ML estimates (not first-principles results).

Q: What does ML-r2SCAN give for Sc6PS3 (space group P-6m2)?
A: The plasma frequency is 2.04 eV.

Q: What does ML-r2SCAN give for Ba3GaMn2O9 (space group No. 164)?
A: The plasma frequency is 1.50 eV.

Q: What does ML-r2SCAN give for Ta6Mn5Mg (space group No. 143)?
A: The plasma frequency is 2.07 eV.

Q: What does ML-r2SCAN give for Nb12IrAl3 (space group No. 47)?
A: The plasma frequency is 2.87 eV.

Task: estimate the ML-r2SCAN result for Ti5As3 (space group No. 193).
Answer: plasma frequency 2.40 eV

Q: What does ML-r2SCAN give for La3Zr8Zn6Cu6Au6 (space group No. 38)?
A: The plasma frequency is 2.37 eV.

Task: estimate the ML-r2SCAN result for Th2Cu7Al3 (space group P2/m).
Answer: plasma frequency 4.15 eV

Q: What does ML-r2SCAN give for RuAu2Mg5 (space group No. 139)?
A: The plasma frequency is 4.63 eV.

Q: What does ML-r2SCAN give for DyFeB4 (space group Cmmm)?
A: The plasma frequency is 2.34 eV.

Task: estimate the ML-r2SCAN result for ordered Ni7Ga0.5Al0.5 (space group No. 123).
Answer: plasma frequency 4.66 eV

Task: estimate the ML-r2SCAN result for ZnCo2Ag8 (space group No. 216).
Answer: plasma frequency 4.73 eV

Task: estimate the ML-r2SCAN result for Cu2C (space group No. 58).
Answer: plasma frequency 5.46 eV

Task: estimate the ML-r2SCAN result for PdAuZn (space group No. 8).
Answer: plasma frequency 6.73 eV

Task: estimate the ML-r2SCAN+rVV10 result for Hf2TiNi6Sn3 (space group No. 225).
Answer: plasma frequency 3.07 eV

Task: estimate the ML-r2SCAN result for MgIr (space group No. 187).
Answer: plasma frequency 6.65 eV

Q: What does ML-r2SCAN give for Ba3Pd2Ga3 (space group No. 63)?
A: The plasma frequency is 2.67 eV.